Approximate values from a learned model (not first-principles results):

ML-DFT (r2SCAN) run on (Ba,P)O_x-inserted amorphous SiO2/HfO2 (inserted cations: 50% Ba, 50% P) (remark: a learned potential made the glass; this method failed a lab check; the HfO2 is largely crystalline) finished: V_t shift = -0.846 V
ML-DFT (r2SCAN) run on (Ca,Bi)O_x-inserted amorphous SiO2/HfO2 (inserted cations: 75% Ca, 25% Bi) (remark: a learned potential made the glass; this method failed a lab check; the HfO2 is largely crystalline) finished: V_t shift = -0.916 V
ML-DFT (r2SCAN) run on (Dy,Tl)O_x-inserted amorphous SiO2/HfO2 (inserted cations: 50% Dy, 50% Tl) (remark: a learned potential made the glass; this method failed a lab check; the HfO2 is largely crystalline) finished: V_t shift = -0.796 V
ML-DFT (r2SCAN) run on (Ga,Po)O_x-inserted amorphous SiO2/HfO2 (inserted cations: 75% Ga, 25% Po) (remark: a learned potential made the glass; this method failed a lab check; the HfO2 is largely crystalline) finished: V_t shift = -0.291 V
ML-DFT (r2SCAN) run on (Lu,Pa)O_x-inserted amorphous SiO2/HfO2 (inserted cations: 50% Lu, 50% Pa) (remark: a learned potential made the glass; this method failed a lab check; the HfO2 is largely crystalline) finished: V_t shift = -0.093 V
ML-DFT (r2SCAN) run on amorphous SiO2/HfO2 with an oxide layer of 75% Cs and 25% W (remark: a learned potential made the glass; this method failed a lab check; the HfO2 is largely crystalline) finished: V_t shift = -1.724 V
ML-DFT (r2SCAN) run on (Al,Cs)O_x-inserted amorphous SiO2/HfO2 (inserted cations: 75% Al, 25% Cs) (remark: a learned potential made the glass; this method failed a lab check; the HfO2 is largely crystalline) finished: V_t shift = -0.529 V
ML-DFT (r2SCAN) run on (Zr,Pa)O_x-inserted amorphous SiO2/HfO2 (inserted cations: 75% Zr, 25% Pa) (remark: a learned potential made the glass; this method failed a lab check; the HfO2 is largely crystalline) finished: V_t shift = -0.096 V
ML-DFT (r2SCAN) run on (Dy,Lu)O_x-inserted amorphous SiO2/HfO2 (inserted cations: 50% Dy, 50% Lu) (remark: a learned potential made the glass; this method failed a lab check; the HfO2 is largely crystalline) finished: V_t shift = -0.309 V
ML-DFT (r2SCAN) run on (B,V)O_x-inserted amorphous SiO2/HfO2 (inserted cations: 50% B, 50% V) (remark: a learned potential made the glass; this method failed a lab check; the HfO2 is largely crystalline) finished: V_t shift = -0.195 V
ML-DFT (r2SCAN) run on (Sc,Ga)O_x-inserted amorphous SiO2/HfO2 (inserted cations: 75% Sc, 25% Ga) (remark: a learned potential made the glass; this method failed a lab check; the HfO2 is largely crystalline) finished: V_t shift = -0.092 V
ML-DFT (r2SCAN) run on (Th,Nb)O_x-inserted amorphous SiO2/HfO2 (inserted cations: 75% Th, 25% Nb) (remark: a learned potential made the glass; this method failed a lab check; the HfO2 is largely crystalline) finished: V_t shift = -0.289 V